Properties predicted by machine learning for possibly hypothetical materials:

ML-HSE06 + spin-orbit coupling predicts that the AlAs0.875P0.125/InP heterojunction on InP(001) (remark: this method failed a lab check) has a conduction-band offset (InP minus AlAs0.875P0.125) of -0.3 eV.